Learned estimates of DFT results for known or invented materials (not first-principles results).

According to ML-r2SCAN, Ca2Cu3AuGa4 (space group P-4m2) has a longitudinal wave speed cL of 4.19 km/s.
At the ML-r2SCAN level, Pd9Pt3Rh7W5 (space group I-43m) shows a longitudinal wave speed cL of 5.03 km/s.
At the ML-r2SCAN level, La4Zr2Al2P5 (space group P-3) shows a longitudinal wave speed cL of 5.38 km/s.
According to ML-r2SCAN+rVV10, Ba2Nd10Sb7 (space group I4/mmm) has a longitudinal wave speed cL of 3.65 km/s.